Estimates, from a fitted model

ML-estimated total thermal conductivity [Y4Si3] = 2.91 W/mK

The material of interest, ZnIn4As4Se, has an ML-estimated electron affinity of 3.6 electron volts.

The accepted ML-estimated formation enthalpy of BaCd2 is -0.32 eV/atom.

We study Al6In3Ag6Sb11, whose ML-estimated bulk modulus K is 50.1 GPa.